# Properties predicted by machine learning for possibly hypothetical materials (not first-principles results)

amorphous zirconia/largely disordered Ca₃Sc interface
functional: ML-r²SCAN
remark: a learned potential made the glass; this method failed a lab check
metal gate effective work function: 3.48 eV